Compound; Space group; Theory; Formation enthalpy [eV atom⁻¹]
CeGa4Si3; P4/mmm; ML-r²SCAN; -0.19